Approximate values from a learned model for known or invented materials

When monoclinic K2Ba2SiO5 (P21) (for T = 300 K) is calculated with ML-r²SCAN, the monoisotopic lattice thermal conductivity is 0.88 W/m-K.
We ran an ML model of a dielectric-dependent hybrid + spin-orbit coupling on the β-Al0.75Ga1.25O3–β-Al0.25In0.25Ga1.5O3 heterointerface on a (010) β-AlIn0.25Ga0.75O3 substrate (remark: this method failed a lab check) and found that its CBO (β-Al0.25In0.25Ga1.5O3 relative to β-Al0.75Ga1.25O3) is -0.81 eV.